Formula, Symmetry, System, Functional, Result
Tl2CuTaTe4, C2/c, at 300 K, ML-r2SCAN+rVV10, κ_lat without phonon-isotope scattering 0.31 W/m·K
RhO₂/β-Ga₂O₃(100) contact, -, -, ML-DFT-r2SCAN, interfacial energy σ 1.8 J/m2